ML-r2SCAN+rVV10 with HSE06 band edges predicts that K(110) bonded to LaScO3(001) (orthorhombic perovskite type) has an E_c − E_F at the interface of 1.51 eV.
ML-r2SCAN+rVV10 with HSE06 band edges predicts that Ir(111) bonded to NaTaO3(010) (orthorhombic perovskite type) has an E_c − E_F at the interface of 0.99 eV.
ML-r2SCAN+rVV10 with HSE06 band edges predicts that AgMg(110) bonded to WO3(001) (monoclinic tungsten trioxide type) has an E_c − E_F at the interface of 0.10 eV.
ML-r2SCAN+rVV10 with HSE06 band edges gives Pt(001) bonded to SiO2(110) (rutile structure) an E_c − E_F at the interface of 4.24 eV.
ML-r2SCAN+rVV10 with HSE06 band edges predicts that AgMg(110) bonded to CaO(110) (rock salt type) has an E_c − E_F at the interface of 1.72 eV.
ML-r2SCAN+rVV10 with HSE06 band edges predicts that Mo(110) on SiC(11−20) (4H structure) has an E_c − E_F at the interface of 1.40 eV.
ML-r2SCAN+rVV10 with HSE06 band edges gives La(111) on LaOBr(001) (matlockite structure) an E_c − E_F at the interface of 0.67 eV.
ML-r2SCAN+rVV10 with HSE06 band edges predicts that Pt(111) bonded to LaAlO3(11−20) (rhombohedral perovskite type) has an E_c − E_F at the interface of 2.35 eV.
ML-r2SCAN+rVV10 with HSE06 band edges gives Na(110) bonded to Li2O(111) (antifluorite type) an E_c − E_F at the interface of 3.81 eV.
ML-r2SCAN+rVV10 with HSE06 band edges gives Pb(001) bonded to LaScO3(010) (orthorhombic perovskite type) an E_c − E_F at the interface of 2.67 eV.
ML-r2SCAN+rVV10 with HSE06 band edges predicts that Au(111) bonded to Ca-ended CaZrO3(010) (orthorhombic perovskite type) has an E_c − E_F at the interface of 3.02 eV.
ML-r2SCAN+rVV10 with HSE06 band edges predicts that Cu3Au(111) bonded to YAlO3(001) (orthorhombic perovskite type) has an E_c − E_F at the interface of 3.69 eV.